Neural-network predictions for real and hypothetical materials (not calculations)

compound, method, remark, zero-frequency dielectric constant
a-Ge0.91W0.09Ox, ML-r2SCAN, a learned potential made the glass, 5.90
amorphous silicon magnesium barium oxynitride (Si0.71Mg0.21Ba0.08O1.466N0.163), ML-r2SCAN, a learned potential made the glass, 6.59
amorphous Sb16Ge17Se67, ML-r2SCAN, a learned potential made the glass, 12.8
amorphous Ga91Nb9 oxide, ML-r2SCAN, a learned potential made the glass, 12.1
amorphous tellurium lutetium silicon oxynitride (Te0.65Lu0.23Si0.12O0.754N0.754), ML-r2SCAN, a learned potential made the glass, 18.3
amorphous Zr41Ag36Hf16In7 oxide, ML-r2SCAN, a learned potential made the glass, 21.3
a-Sn0.71In0.24W0.05O1.93, ML-r2SCAN, a learned potential made the glass, 15.2
a-Zr0.81Ta0.12B0.07Ox, ML-r2SCAN, a learned potential made the glass, 22.4
amorphous Si97Sr3 oxide, ML-r2SCAN, a learned potential made the glass, 4.16
amorphous lutetium yttrium oxynitride (Lu0.94Y0.06O1.11N0.26), ML-r2SCAN, a learned potential made the glass, 17.1
amorphous aluminum silicon yttrium oxynitride (Al0.38Si0.33Y0.29O0.903N0.508), ML-r2SCAN, a learned potential made the glass, 11.6
amorphous Ti24S37Te39, ML-r2SCAN, a learned potential made the glass, 25.8
"melt-quenched amorphous Lu–Si–O–N (37.5 at.% Lu, 5.6 at.% Si, 35.9 at.% O and 21.1 at.% N)", ML-r2SCAN, a learned potential made the glass, 16.9
amorphous La89B11 oxide, ML-r2SCAN, a learned potential made the glass, 25.2
amorphous Si71Ta22Sc7 oxide, ML-r2SCAN, a learned potential made the glass, 6.17
a-Zn0.66Sn0.18Al0.16O1.26, ML-r2SCAN, a learned potential made the glass, 12.7
a-Si0.36Te0.35As0.29, ML-r2SCAN, a learned potential made the glass, 13.5
a-Mg0.85Si0.07B0.08Ox, ML-r2SCAN, a learned potential made the glass, 9.2
a-Hf0.8Zn0.2Ox, ML-r2SCAN, a learned potential made the glass, 18.7
a-Te0.37Al0.28Ti0.2Pb0.15O1.71, ML-r2SCAN, a learned potential made the glass, 16.8
a-SiZrOx (Si:Zr = 96:4), ML-r2SCAN, a learned potential made the glass, 3.99
a-Zn0.37Al0.33In0.17Si0.13O1.38, ML-r2SCAN, a learned potential made the glass, 10.4
a-Hf0.66Ta0.28Si0.06O2.14, ML-r2SCAN, a learned potential made the glass, 17.6
"a-SiH (atomic ratio Si:H = 56:44, 1.720 g/cm3)", ML-r2SCAN, a learned potential made the glass, 8.5
amorphous Mg46Ni39Bi15 oxide, ML-r2SCAN, a learned potential made the glass, 14.0
a-Ti0.6Ge0.4Ox, ML-r2SCAN, a learned potential made the glass, 15.6
a-Zr0.96La0.04Ox, ML-r2SCAN, a learned potential made the glass, 24.4
a-Y0.43Te0.42La0.15O1.71, ML-r2SCAN, a learned potential made the glass, 17.5
amorphous La67Al33 oxide, ML-r2SCAN, a learned potential made the glass, 20.6
amorphous hafnium aluminum zirconium oxynitride (Hf0.75Al0.2Zr0.05O0.93N0.646), ML-r2SCAN, a learned potential made the glass, 21.6
a-Ti0.37Zr0.32Lu0.16Al0.15O1.85, ML-r2SCAN, a learned potential made the glass, 20.9
amorphous Sb44Zn33Hf23 oxide, ML-r2SCAN, a learned potential made the glass, 15.4